Surrogate-model predictions

[ML-predicted HSE06] wurtzite GaN, In on Ga's site next to interstitial Cu: binding energy (positive if they attract) (In_Ga(0) + Cu_i(+2) → In_Ga–Cu_i(+2)) = 0.04 eV
[ML-estimated HSE06] cubic Y2O3 in Ia-3, 1NN complex of one Ge atom in place of a host Y atom with Na on the Y sublattice: association energy for Ge_Y(+1) + Na_Y(-1) → Ge_Y–Na_Y(0) = 0.81 eV
[surrogate HSE06] bixbyite In2O3 in Ia-3, As at a site normally held by O as a nearest neighbour of Si occupying one In site: binding energy (positive if they attract) (As_O(+1) + Si_In(+1) → As_O–Si_In(+2)) = 1.13 eV
[ML-estimated HSE06] α-quartz SiO2, Ga at a site normally held by Si adjacent to Sb substituting for Si: binding energy for Ga_Si(-1) + Sb_Si(+1) → Ga_Si–Sb_Si(0) = 1.16 eV